Neural-network predictions for real and hypothetical materials (not simulated directly):

Al4Ga5Sb3P6 in P21/c | ML-r2SCAN+rVV10 | average LTC at 300 K excluding isotope scattering, from r2SCAN Boltzmann transport calculations 17.4 W/mK
non-crystalline Ge–Si–Te (13 at.% Ge, 5 at.% Si and 82 at.% Te) | ML-r2SCAN+rVV10 (remark: a learned potential made the glass) | formation energy per atom 0.08 eV per atom
barium hydride BaH2 in Fm-3m | ML-r2SCAN+rVV10, without spin-orbit coupling, averaged at 300 K, over all directions | ⟨mh*⟩ 0.53 m_0
non-crystalline GeTiGaOx (Ge:Ti:Ga = 44:38:18) | ML-r2SCAN with HSE06's shift (remark: a learned potential made the glass; this method failed a lab check) | estimated Tauc band gap 4.46 eV
RbZnAuS2 in Cccm, N on S's site | ML-HSE06 (remark: further charges may be stable) | (+/0) level relative to the valence band maximum 0.01 eV
FeAlO(TiO4) in P21/c, at 300 K | ML-r2SCAN+U | lattice contribution to thermal conductivity in the isotopically pure limit 10.6 W/mK
rubidium protactinium titanium oxide RbPaTiO5 in C2/c | ML-r2SCAN | average LTC at 300 K excluding isotope scattering, from r2SCAN Boltzmann transport calculations 2.32 W/mK
platinum iridium oxide PtIrO4 in Cmmm, (010) face | ML-r2SCAN | electron work function 6.67 eV
film of tetragonal copper gallium telluride (110) on cubic germanium telluride (110) | ML-r2SCAN+rVV10 with HSE06 band edges | Ev(film) - Ev(substrate) -0.39 eV
lanthanum platinum germanide La2PtGe in P21/m, (011) face | ML-r2SCAN | H adsorption energy (r2SCAN) -0.74 eV
film of trigonal zirconium disulfide (0001) on monoclinic magnesium metagermanate (110) | ML-r2SCAN+rVV10 with HSE06 band edges | Ev(film) - Ev(substrate) 1.17 eV
calcium lanthanum cobalt phosphide CaLaCo2P2 in P4mm | ML-r2SCAN | bare plasma frequency ωpl 2.78 eV
Ba3Zn2Bi2Sb2 in C2/m, (20-1) surface | ML-r2SCAN+rVV10 | surface energy γ 0.53 J/m2
Y3CuGeSe7 in P63, Cr-for-Cu substitution (Cr_Cu) | ML-HSE06 (remark: further charges may be stable) | (+/0) level relative to the valence band maximum 1.45 eV
thallium calcium iron chloride TlCaFe2Cl8 in P-1 | ML-r2SCAN+U+rVV10 | hole eff. mass 18.9 m_0
copper indium hafnium selenide CuInHfSe3 in P21/m | ML-r2SCAN (remark: without LO-TO splitting) | ω_max(Γ) 216 1/cm